Properties predicted by machine learning for materials that may not exist (not first-principles results).

formula, space group, system, theory, result
Ta6Ti8Re3C12, Fmmm, (001) surface plane, ML-RPBE, energy of carbon adsorption with the revised Perdew–Burke–Ernzerhof (RPBE) functional 1.7 eV
MgTiVN3, P6_3mc, (10-12) surface plane, "ML-BEEF-vdW, on RPBE's structures", OH adsorption energy (BEEF-vdW) -1.6 eV
CaNiPt3O8, R-3m, (0001) surface plane, ML-RPBE, energy of hydrogen adsorption with the revised Perdew–Burke–Ernzerhof (RPBE) functional -0.3 eV
HgZnTeS, R3m, (11-26) surface plane, an ML model of the study of adsorption in HSE06+D4 (starting from r2SCAN's structures), ΔE_ads(H2O) at the HSE06-D4 level -0.6 eV